# A fitted model's guesses for materials that may not exist

With ML-r²SCAN with hybrid band edges, we obtain for Y0.6Si0.4O1.7/gallium phosphide (remark: a learned potential made the glass; this method failed a lab check) an electron barrier of 1.98 eV.
With ML-r²SCAN with hybrid band edges, we obtain for Al0.6Mg0.4O1.3/single-layer tungsten disulfide (remark: a learned potential made the glass; this method failed a lab check) an electron barrier of 2.39 eV.
With ML-r²SCAN with hybrid band edges, we obtain for amorphous Al1O0.33N0.78 on monolayer WSe2 (remark: a learned potential made the glass; this method failed a lab check) an electron barrier of 0.95 eV.
With ML-r²SCAN with hybrid band edges, we obtain for amorphous Al0.8Ho0.2O1.5 on InAs (remark: a learned potential made the glass; this method failed a lab check; 4f levels left out) an electron barrier of 3.54 eV.
Calculations on amorphous Ba2Ta2O7 on Ge with ML-r²SCAN with hybrid band edges (remark: a learned potential made the glass; this method failed a lab check) yield an electron barrier of 2.57 eV.
Calculations on hafnium oxide/gallium phosphide with ML-r²SCAN with hybrid band edges (remark: a learned potential made the glass; this method failed a lab check) yield an electron barrier of 1.52 eV.
With ML-r²SCAN with hybrid band edges, we obtain for thulium oxide/silicon (remark: a learned potential made the glass; this method failed a lab check; 4f levels left out) an electron barrier of 1.60 eV.
With ML-r²SCAN with hybrid band edges, we obtain for Be0.8Tb0.2O1.1/gallium nitride (remark: a learned potential made the glass; this method failed a lab check; 4f levels left out) an electron barrier of 2.40 eV.